Machine-learning estimates, not calculations

When interstitial O and In on the Hf sublattice side by side in m-HfO2 is calculated with ML-estimated HSE06 (remark: shallow levels aren't counted), the energy of the -1/-3 transition above the valence band top is 2.7 eV.